Estimated by a model fitted to DFT

Formula, Functional, Remark, Result
CsCl-type SmRh (110)/tetragonal CrO2 (100) interface, ML-r²SCAN+rVV10, -, interface separation energy 3.1 J/m²
orthorhombic GeAsSe (001)/β-TeO3 (01-12) interface, ML-r²SCAN+rVV10, -, interface separation energy 0.93 J/m²
rutile CoF2 (100)/cubic GaN (100) interface, ML-r²SCAN+rVV10, -, interface separation energy 2.47 J/m²
orthorhombic NbB (010)/tetragonal Ti5Si4 (100) interface, ML-r²SCAN+rVV10, -, interface separation energy 4.2 J/m²
orthorhombic V6Si5 (011)/tetragonal Mo2B (101) interface, ML-r²SCAN+rVV10, -, interface separation energy 4.74 J/m²
Os (0001) on Ti-terminated Mn5Si3-structured Ti5Si3 (0001), ML-r²SCAN+rVV10, "this method has passed no lab check, and failed one on pairs that react", work of interfacial separation per unit area 4.37 J/m²
tetragonal SnO2 (110)/InSe (0001) (P63/mmc) interface, ML-r²SCAN+rVV10, -, interface separation energy 0.33 J/m²
CsCl-type PrCd (110)/hexagonal LaSeF (10-10) interface, ML-r²SCAN+rVV10, this method failed a lab check: work of separation, interface separation energy 0.92 J/m²
cubic YPd3 (100)/orthorhombic CoB (110) interface, ML-r²SCAN+rVV10, -, interface separation energy 3.81 J/m²
orthorhombic ScGe2 (010)/α-Li3N (10-10) interface, ML-r²SCAN+rVV10, this method failed a lab check: work of separation, interface separation energy 1.77 J/m²
cubic PdCu3 (110)/pyrochlore Gd2Ti2O7 (110) interface, ML-r²SCAN+rVV10, this method failed a lab check: work of separation, interface separation energy 1.15 J/m²
cubic Pd3Sn (100)/monoclinic Sr2Ru3O10 (10-1) interface, ML-r²SCAN+rVV10, -, interface separation energy 1.96 J/m²
orthorhombic Y3TaO7 (110)/triclinic Te3SeO8 (001) interface, ML-r²SCAN+rVV10, -, interface separation energy 0.71 J/m²
P42/mnm NiF2(101) on I-42m Cu2CdSiTe4(110), ML-r²SCAN+rVV10, -, interface separation energy 0.41 J/m²
P43212 ZnP2(001) on P-4m2 HgCdTe2(100) [zincblende (110)], ML-r²SCAN+rVV10, -, interface separation energy 0.37 J/m²
tetragonal TiH2 (101)/orthorhombic Cu3Sn (100) interface, ML-r²SCAN+rVV10, -, interface separation energy 1.84 J/m²